Estimates, from a fitted model

Nominal ML-estimated band gap of LiCa$_2$Fe$_2$N$_3$: 0.93 electronvolts